Machine-learning estimates, not calculations

formula; space group; case; functional; remark; (+3/+2) CTL above the VBM [eV]
diamond cubic Si; Fd-3m; Cl on Si's site next to interstitial Ni; surrogate HSE06; shallow levels aren't counted; 0.12